Learned estimates of DFT results for possibly hypothetical materials

Calculations on Ca₂Ag₄InSb₃ (P4̄m2, no. 115) with ML-r2SCAN yield a reflectance (550 nm) of 45.6 %.
Calculations on Ac₂Sn₂O₇ (Fd3̄m, no. 227) with ML-DD-r2SCANH with spin-orbit coupling yield an excess of the least direct gap over the band gap by DD-r2SCANH of 0.009 eV.
With ML-r2SCAN+U, we obtain for Ba₃Ga₃NbSi₂O₁₄ (P321, no. 150) a longitudinal sound speed of 5.70 km/s.
With ML-r2SCAN+rVV10, we obtain for Ba₃Cu₆Sn₃Te₈S₁₁ (P6̄m2, no. 187) a vibrational free energy (50 K) of 27.1 meV/atom.